Estimates, from a fitted model

# ML-estimated band gap [eV]; ML-estimated thermal conductivity [W/(m K)]; ML-estimated electronic permittivity
Cd3S2Cl2: 2.91, 1.10, 4.41
YAgHgSe3: 1.58, 0.56, 8.0
GaP0.9Sb0.1: 1.95, 23.0, 9.6
Bi6Cr2O15: 1.88, 1.22, 5.5
Tl2CF3: 3.68, 0.75, 3.47
rhombohedral Al2OSe2 (R-3m): 3.62, 3.41, 4.47
MnSbSe3: 0.93, 1.47, 12.1
Ta0.7V0.3MnTe2O8: 2.66, 1.61, 4.71
Cs2Al2WO6: 3.13, 2.30, 2.97
AsSBr: 2.40, 1.39, 6.5
tetragonal PbZnTe0.9S0.1F (P4/nmm): 1.15, 2.14, 9.2
Ba1.99Sr0.01BiFeO6: 1.39, 3.42, 6.0
cerium gallium selenide (CeGaSe3): 1.57, 0.99, 7.0
Nb11(MnO6)5: 2.30, 2.62, 5.3
KBa0.8Se0.2PS4: 3.27, 0.84, 4.06
Na6Te4W3O20: 3.95, 1.21, 3.49
tantalum silver sulfide (TaAg3S4): 2.61, 0.99, 4.76
Cd2Ge2As3P: 0.92, 3.21, 12.3
SmY(SbO4)2: 4.07, 4.11, 3.84
Sb3ClO4: 3.12, 1.60, 4.67
Ge0.03Pb0.97Se0.97O0.03: 0.27, 1.32, 22.4
S0.85Te0.15: 2.19, 1.31, 6.3
PdHgSBr: 1.89, 1.12, 6.6
Br3PbCl5: 2.22, 0.73, 4.24
Cs3As2Cl9: 3.07, 0.477, 3.62
monoclinic potassium lanthanum zirconium sulfide (KLaZr2S6) (P2_1/c): 1.90, 1.34, 6.3
Tb2CrFeO6: 1.90, 3.69, 4.98
Ga0.89Al0.11As0.113Sb0.887: 0.82, 7.2, 13.6
AsS4BrN3: 2.45, 1.84, 4.67
Gd0.98Eu0.01Tb0.01Al0.95V0.05O3: 4.54, 5.3, 3.96
NbAgS2O7: 3.01, 1.39, 3.93
Cs2GeP4I6O28: 3.95, 1.15, 3.36